A fitted model's guesses for real and hypothetical materials (not first-principles results):

Crystal, Space group, Case, Method, E_form [eV]
orthorhombic Mn5ON4, Immm, "neutral V_{O} defect, O-rich", ML-DFT-r2SCAN, 3.41
AgGa4P3Se2, P1, "neutral Se vacancy, Se-rich", ML-DFT-r2SCAN, 2.06
monoclinic LiAuTeO5, P2_1/c, "neutral V_{O} defect, O-rich", ML-DFT-r2SCAN, 1.84
monoclinic Mg2VO3(AsO4), Cm, "neutral Vac_{Mg} defect, Mg-rich", ML-DFT-r2SCAN, 10.16
Ti4B2N, Pmn21, "neutral N vacancy, N-rich", ML-DFT-r2SCAN, 4.67
trigonal MgBe3Cd2Se6, P31c, "neutral V_{Se} defect, Se-rich", ML-DFT-r2SCAN, 2.58
trigonal SrCuRhS3, P-31m, "neutral V_{S} defect, S-rich", ML-DFT-r2SCAN, 2.48
orthorhombic Fe3Ni4, Immm, "neutral V_{Fe} defect, Fe-rich", ML-DFT-r2SCAN, 1.78
orthorhombic PtSn, Pnma, "neutral V_{Pt} defect, Pt-rich", ML-DFT-r2SCAN, 1.32
Ba2LaFeO5, P21/c, "neutral Fe vacancy, Fe-rich", ML-DFT-r2SCAN, 6.21
BiHgO2Cl, C2/m, "neutral O vacancy, O-rich", ML-DFT-r2SCAN, 2.20
orthorhombic Fe5CoP3, Amm2, "neutral V_{Co} defect, Co-rich", ML-DFT-r2SCAN, 0.52
monoclinic ThGe2S4, P2/c, "neutral V_{S} defect, S-rich", ML-HSE06+D3, 2.69
orthorhombic Fr3WS4, Pnma, "neutral V_{S} defect, S-rich", ML-DFT-r2SCAN, 3.51
tetragonal Sn4O3, I4_1/amd, "neutral V_{Sn} defect, Sn-rich", ML-DFT-r2SCAN, 0.75
tetragonal LiZn2BO4, I-42m, "neutral V_{O} defect, O-rich", ML-DFT-r2SCAN, 5.16
rhombohedral Be3(PO4)2, R3, "neutral V_{O} defect, O-rich", ML-DFT-r2SCAN, 5.11
monoclinic Cs2Rb3IrO6, C2/m, "neutral V_{O} defect, O-rich", ML-DFT-r2SCAN, 0.81
triclinic C11H11N3O7, P-1, "neutral V_{C} defect, C-rich", ML-r2SCAN+rVV10, 0.34
orthorhombic Sr2AlN, Pnma, "neutral V_{N} defect, N-rich", ML-DFT-r2SCAN, 2.35
RbSbS2, P-1, "neutral Rb vacancy, Rb-rich", ML-r2SCAN+rVV10, 3.91
Pb7I12, P2/m, "neutral Pb vacancy, Pb-rich", ML-r2SCAN+rVV10, 2.21
Fe3As, Pm-3n, "neutral Fe vacancy, Fe-rich", ML-DFT-r2SCAN, 0.73
Zr5CuPb3, P63/mcm, "neutral Cu vacancy, Cu-rich", ML-DFT-r2SCAN, 0.65